* BiAgSr2O6 (space group P21/c, no. 14), Li_Sr: ML-r2SCAN with HSE06 band edges (remark: further charges may be stable) transition level above valence band (0/-1) 0.85 eV
* Nb2ZnMgO6 (space group Cm, no. 8): ML-r2SCAN+U energy of formation -2.60 eV per atom
* AgPt5Ba12 (space group C2/m, no. 12), (001) slab: ML-r2SCAN+rVV10 work function 2.64 eV
* LiBTe2 (space group Pm, no. 6): ML-DFT (r2SCAN) estimated band gap 0.77 eV
* FeMn2Si6 (space group C2/m, no. 12), (100) slab: ML-DFT (r2SCAN) surface energy 1.80 J/m²
* C29H4 (space group P-1), interstitial H: ML-r2SCAN with HSE06 band edges (remark: further charges may be stable) transition level above valence band (+1/0) 0.45 eV
* VSr2N3 (space group C2/c, no. 15), H_i: ML-DD-RSH-CAM (remark: further charges may be stable) transition level above valence band (0/-1) 2.59 eV
* SnGeSe2 (space group Pmn21): ML-r2SCAN+rVV10 mean electron mass 0.29 electron masses